## Ra2Al8Te7O7 in I23
ML-DFT-r2SCAN results
incompressibility K: 42 GPa

## Hf12Cr8Fe5 in Pnma, No. 62
ML-DFT-r2SCAN results
incompressibility K: 110 GPa

## Lu3In5S12 in P2_1/m, No. 11
ML-DFT-r2SCAN results
incompressibility K: 60 GPa

## ScInO4 in Fddd, No. 70
ML-r2SCAN+U results
incompressibility K: 162 GPa

## Al2Zn17CrCo2Ag4 in P4/mmm, No. 123
ML-DFT-r2SCAN results
incompressibility K: 101 GPa

## Ba2MnF6 in P42/mnm
ML-r2SCAN+U results
incompressibility K: 54 GPa

## Ba3Ag4In4 in C2/m, No. 12
ML-DFT-r2SCAN results
incompressibility K: 38 GPa

## SrCuIn4 in P3_221, No. 154
ML-DFT-r2SCAN results
incompressibility K: 49 GPa

## Mg2Al4In11Sn4 in Pnma, No. 62
ML-DFT-r2SCAN results
incompressibility K: 46 GPa

## cubic perovskite cesium magnesium fluoride
ML-DFT-r2SCAN results
incompressibility K: 70 GPa

## La3P2PdIn3 in P-62m, No. 189
ML-DFT-r2SCAN results
incompressibility K: 75 GPa

## Y2Cu2Si3 in C2/m, No. 12
ML-DFT-r2SCAN results
incompressibility K: 108 GPa

## SrZn2Al in P6_3/mmc, No. 194
ML-DFT-r2SCAN results
incompressibility K: 45 GPa

## C9H12O8Ba in P-1
ML-r2SCAN+rVV10 results
incompressibility K: 22 GPa

## LiCrSe2 in R3m
ML-DFT-r2SCAN results
incompressibility K: 53 GPa

## Sc3IrC3 in Cmcm, No. 63
ML-DFT-r2SCAN results
incompressibility K: 157 GPa

## Nd2O2(O2) in Amm2
ML-DFT-r2SCAN results
incompressibility K: 129 GPa

## SrZnPtAl2 in P-42m, No. 111
ML-DFT-r2SCAN results
incompressibility K: 76 GPa

## Y4CrN5 in R-3m, No. 166
ML-DFT-r2SCAN results
incompressibility K: 182 GPa

## PdRu5Mg6 in Immm, No. 71
ML-DFT-r2SCAN results
incompressibility K: 132 GPa

## Ba4Gd2O in P2_1/m, No. 11
ML-DFT-r2SCAN results
incompressibility K: 17 GPa

## La10In2Ge3Pt5 in P3m1, No. 156
ML-DFT-r2SCAN results
incompressibility K: 65 GPa

## K2BeFe(CN)6 in Fm-3m, No. 225
ML-DFT-r2SCAN results
incompressibility K: 51 GPa

## ScSb in Pm-3m
ML-DFT-r2SCAN results
incompressibility K: 76 GPa